Approximate values from a learned model for possibly hypothetical materials.

| Compound | Space group | Case | Method | Ionization energy [eV] |
|---|---|---|---|---|
| InKSrTe3 | Cmcm, orthorhombic | (041) slab, from the bulk band edges | ML-r2SCAN+rVV10 | 4.98 |
| As2CaSr2 | Ibam, orthorhombic | (010) slab, from the bulk band edges | ML-r²SCAN | 3.26 |